At the ML-r2SCAN+U and HSE06 level, Cr₂HfNiO₆ (No. 146) shows an intensity of the strongest IR band of 2347 km/mol. According to ML-r2SCAN meta-GGA, langasite-type Ga₃NbO₁₄Si₂Sr₃ has an intensity of the strongest IR band of 2534 km/mol. According to ML-r2SCAN+rVV10 and r2SCAN, AsCdSe₃Tl (No. 31) has an intensity of the strongest IR band of 175 km/mol. At the ML-r2SCAN+rVV10 and r2SCAN level, BaF₈Sr₃ (No. 164) shows an intensity of the strongest IR band of 1057 km/mol. According to ML-r2SCAN+U and HSE06, Fe₅HgO₁₈Sb₂Sc₃ (No. 87) has an intensity of the strongest IR band of 5268 km/mol. According to ML-r2SCAN meta-GGA, Cd3BeS4 (C2) has an intensity of the strongest IR band of 700 km/mol. According to ML-r2SCAN+rVV10 and r2SCAN, CsSe₃YZn (No. 63) has an intensity of the strongest IR band of 393 km/mol. At the ML-r2SCAN+rVV10 and r2SCAN level, Bi₂Te₄Zn (No. 82) shows an intensity of the strongest IR band of 709 km/mol. At the ML-r2SCAN meta-GGA level, BaSc2F8 (C2/m) shows an intensity of the strongest IR band of 848 km/mol. According to ML-r2SCAN meta-GGA, Be₂O₁₂SiZn₂Zr₃ (No. 29) has an intensity of the strongest IR band of 1934 km/mol. At the ML-r2SCAN+U and HSE06 level, BiMgTaO6 (C2/m) shows an intensity of the strongest IR band of 1683 km/mol. At the ML-r2SCAN and HSE06 level, Sr2MnSi2O7 (C2/c) shows an intensity of the strongest IR band of 1092 km/mol. According to ML-r2SCAN meta-GGA, Hf3ZrBe4As8 (Pmm2) has an intensity of the strongest IR band of 1859 km/mol. According to ML-r2SCAN+U and HSE06, Mg₅O₁₅Sr₆ (No. 155) has an intensity of the strongest IR band of 1984 km/mol. According to ML-r2SCAN meta-GGA, O₈P₂ScY (No. 119) has an intensity of the strongest IR band of 4032 km/mol. According to ML-r2SCAN+rVV10 and HSE06, CuFeN₄S₄ (No. 63) has an intensity of the strongest IR band of 1423 km/mol. According to ML-r2SCAN meta-GGA, Nd2CaTiO6 (Fdd2) has an intensity of the strongest IR band of 1320 km/mol. According to ML-r2SCAN+U and HSE06, Ta6Cu4SiO21 (R3c) has an intensity of the strongest IR band of 6875 km/mol. At the ML-r2SCAN+rVV10 and r2SCAN level, Ag₆Ce₂Na₁₈S₂₆Si₈Te (No. 5) shows an intensity of the strongest IR band of 1386 km/mol. At the ML-PBEsol+U level, Li6EuTe2PO8 (P-31c) shows an intensity of the strongest IR band of 2507 km/mol. At the ML-r2SCAN meta-GGA level, B₂BiHO₅ (No. 144) shows an intensity of the strongest IR band of 1495 km/mol. According to ML-r2SCAN meta-GGA, Al₆Ge₂O₉Pt (No. 225) has an intensity of the strongest IR band of 7908 km/mol. At the ML-r2SCAN meta-GGA level, Li₉PS₃ (No. 221) shows an intensity of the strongest IR band of 2253 km/mol. According to ML-r2SCAN+rVV10 and r2SCAN, CsNa₃S₆Te₂Tl₄ (No. 7) has an intensity of the strongest IR band of 601 km/mol. According to ML-r2SCAN+rVV10 and r2SCAN, Rb2Na3Nd2Br11 (Cm) has an intensity of the strongest IR band of 308 km/mol. According to ML-r2SCAN meta-GGA, C₄H₁₆As₂N₂O₈ (No. 14) has an intensity of the strongest IR band of 1406 km/mol. According to ML-r2SCAN+rVV10 and r2SCAN, FrKS₃Sn (No. 12) has an intensity of the strongest IR band of 273 km/mol. According to ML-r2SCAN and HSE06, Cu₂O₃Zn (No. 59) has an intensity of the strongest IR band of 1201 km/mol. According to ML-r2SCAN+rVV10 and r2SCAN, CdMgS₂ (No. 122) has an intensity of the strongest IR band of 456 km/mol. According to ML-r2SCAN meta-GGA, La2Ta2AuNO11 (R3) has an intensity of the strongest IR band of 4109 km/mol. At the ML-r2SCAN meta-GGA level, Ba₃CaO₁₂Rh₂Sb₂ (No. 4) shows an intensity of the strongest IR band of 1906 km/mol. At the ML-r2SCAN+rVV10 and r2SCAN level, Au₃Bi₃CdMgS₈ (No. 6) shows an intensity of the strongest IR band of 1106 km/mol.